# Properties predicted by machine learning for real and hypothetical materials

When MnTi2O5 (Cmcm) is calculated with ML-r2SCAN+U, with HSE06's ε∞, the static relative permittivity is 23.4.
When KSn3As3 (potassium tin arsenide) (I23, No. 197) is calculated with ML-r2SCAN+rVV10, the predicted bandgap is 0.88 eV.